TiMn2Al2CrPt18 [Cmmm] / ML-r2SCAN / 650 nm reflectance 62.1 %
HfTaAl4 [P6/mmm, No. 191] / ML-r2SCAN / N(E_F) 0.360 per eV per atom
CaCu4Sn3 [P4/mmm, No. 123] / ML-r2SCAN / interband ε_2 at 1.25 eV 17.0
In4Hf3O12 [P1, No. 1] / ML-r2SCAN / frequency of the strongest IR mode 353 cm⁻¹
Sc4PTe2S [P2/m, No. 10] / ML-r2SCAN+rVV10 / interband ε_2 at 1.5 eV 9.6
Pd3PtC3Si [R3] / ML-r2SCAN / volume 12.7 Å^3/atom
C26H34Br2N6O4 [P-1] / ML-r2SCAN+rVV10 shifted to the HSE06 gap / predicted absorption edge offset above E_g 0.053 eV
Y3Zn2Sn7 [P2/m, No. 10] / ML-r2SCAN / σ_abs/V for a small spherical nanoparticle in water at λ = 400–700 nm 11.9 μm²/μm³
Pr3Mn4Sn4 [Immm, No. 71] / ML-r2SCAN / interband ε_2 at 3 eV 13.9
La2Al8Ge5Bi2 [C2/m] / ML-r2SCAN / σ_abs/V for a small spherical nanoparticle in water at λ = 400–700 nm 9.5 μm²/μm³
Ni5Si4 [Pnma, No. 62], V_Ni^0 / ML-r2SCAN / M_tot(with vacancy) − M_tot(pristine) 0.002 μB
Ca3BrF5 [Cmmm, No. 65] / ML-r2SCAN+rVV10 / electron density-of-states effective mass 0.54 m0